Machine-learning estimates, not calculations

Formula; Method; W_sep [J m-2]
P2/c InNbO4(010) on P21/m TiS3(001); ML-predicted r2SCAN+rVV10; 0.36